Estimates from a network trained on simulations (not calculations)

Calculations on the (211) facet of RaS (radium sulfide) (Pm-3m) (from the bulk band edges) with ML-r²SCAN+rVV10 yield an E_vac − E_CBM of 1.97 eV.
With ML-r²SCAN+rVV10, we obtain for the (001) surface of Cd2Sn2Sb3P (C2) (from the bulk band edges) an E_vac − E_CBM of 4.36 eV.
With ML-HSE06, we obtain for the (110) facet of Ti2O3 (titanium(III) oxide) (Iba2) (from the bulk band edges) an E_vac − E_CBM of 2.42 eV.
With ML-HSE06, we obtain for the (210) surface of Na2AgAs (F-43m) (from the bulk band edges) an E_vac − E_CBM of 2.56 eV.
With ML-HSE06, we obtain for the (102) facet of Li2LaInSe4 (I-42m) (from the bulk band edges) an E_vac − E_CBM of 3.30 eV.
With ML-HSE06, we obtain for the (31-1) facet of Ti3Sn2O8 (C2/m) (from the bulk band edges) an E_vac − E_CBM of 3.81 eV.
With ML-r²SCAN, we obtain for the (101) surface of Ba2WO2(PO4)2 (P-1) (from the bulk band edges) an E_vac − E_CBM of 2.62 eV.
Calculations on the (121) facet of LuScO3 (lutetium scandate) (Imma) (from the bulk band edges) with ML-r²SCAN yield an E_vac − E_CBM of 1.69 eV.